Learned estimates of DFT results for possibly hypothetical materials (not calculations)

With ML-r²SCAN+rVV10, we obtain for Ir(111) on Sr-ended SrHfO3(101) (orthorhombic perovskite structure) (remark: this method failed a lab check) an ideal work of separation (W$_{sep}$) of 1.03 J m-2.
With ML-r2SCAN, we obtain for La$_2$Pd$_6$Si (I4mm) a bulk modulus B of 119 GPa.
Calculations on P-6m2 MoP(10-10) on R-3m Sb2Te3(0001) with ML-r²SCAN+rVV10 with HSE06 band edges (remark: this method failed a lab check) yield an n-type SBH of 0.03 eV.
With ML-r²SCAN with HSE06 band edges, we obtain for hydrogen at an interstitial site in Be$_3$Pb$_2$O$_7$ (I4/mmm) (under the most favorable growth conditions for the defect) (remark: further charges may be stable) a formation energy ΔE$_f$ with the Fermi level at the center of the bandgap of -0.32 eV.
Calculations on the cubic CdSe(110)/orthorhombic NdGaO$_3$(100) heterojunction with ML-r²SCAN+rVV10 with HSE06 band edges (remark: 4f levels left out) yield a valence band offset ΔE$_v$ (positive if lower in the substrate) of 2.18 eV.
With ML-HSE06, we obtain for K$_6$CdAs$_2$Te (R$\bar{3}$m) an estimated bandgap energy of 1.51 eV.
With ML-r2SCAN, we obtain for Cs$_3$Cd$_2$SnF$_9$ (Cmcm) a bulk modulus B of 49.1 GPa.
Calculations on the cubic SrMg(110)/hexagonal BN(0001) interface, coincidence cell 2 with ML-r²SCAN+rVV10 (remark: this method failed a lab check) yield a separation work of 0.25 J m-2.
Calculations on the (100) face of Ca$_3$NbTe$_4$ (P$\bar{4}$3m) with ML-r2SCAN yield a valence band maximum below the vacuum level of 3.98 eV.
With ML-r²SCAN+rVV10, we obtain for TlIn$_2$PaCl$_8$ (Cc) a hole eff. mass of 2.98 m_0.
With ML-r2SCAN, we obtain for the ($\bar{1}$12) face of YbMoO$_4$Cl (P$\bar{1}$) (from the bulk band edges) a valence band maximum below the vacuum level of 7.88 eV.
With an ML model of the study of a defect (r²SCAN+rVV10, against HSE06's band edges), we obtain for an aluminum atom occupying a germanium lattice site in PtGeS$_3$ (C2/m) (remark: further charges may be stable) a formation energy of the defect with the Fermi level at mid-gap, under growth conditions that favour it of 0.50 eV.